Machine-learning estimates, not calculations

compound	theory	work of separation [J/m²]
Ba₃SnO(111)/Ta₂Ni(211)	surrogate r2SCAN+rVV10	2.34
Ru₇B₃(0001)/Cr(111)	surrogate r2SCAN+rVV10	5.25